Ba2Fe4S11Sc2 in Fddd, No. 70 was studied in ML-r2SCAN meta-GGA, where its m_h* equals 1.49 m₀.
Within ML-r2SCAN meta-GGA, B6Ba7IrO18 in R-3, No. 148 is found to have a m_h* of 20.4 m₀.
Within ML-r2SCAN+rVV10, Al3SbP2 in I-4m2 is found to have a m_h* of 0.47 m₀.
ClInS in Pbca, No. 61 was studied in an ML model of a calculation of effective masses (r2SCAN on HSE06+D3's structure, without spin-orbit coupling), where its average effective mass of holes equals 3.3 m₀.
Within ML-r2SCAN meta-GGA, RbCoZnF6 in P312 is found to have a m_h* of 34 m₀.
Within ML-r2SCAN meta-GGA, HgGa2SeS3 in P1 is found to have a m_h* of 0.96 m₀.
Rb2Se2 in P-62m was studied in ML-r2SCAN+rVV10, where its m_h* equals 2.50 m₀.
Ge4LiNaO9 in Pca2_1, No. 29 was studied in ML-r2SCAN, averaged at 300 K, over all directions, where its average effective mass of holes equals 8.6 m₀.
AgCl5CsZn in C2/c, No. 15 was studied in ML-r2SCAN+rVV10, where its m_h* equals 2.37 m₀.
Within ML-r2SCAN meta-GGA, NASICON-type O24P6SrZr4 is found to have a m_h* of 17.0 m₀.
Within ML-r2SCAN meta-GGA, Li8Nb2O18Ru2V2Zn in C2, No. 5 is found to have a m_h* of 9.2 m₀.
Within ML-r2SCAN meta-GGA, As2Fr3O8Sc in P-3m1, No. 164 is found to have a m_h* of 5.7 m₀.